Surrogate-model predictions

Cu2O (dicopper oxide) in Pn-3m, F_{O}-As_{O} complex by ML-estimated HSE (remark: shallow levels aren't counted) -> (2+/+) CTL above the VBM 0.01 eV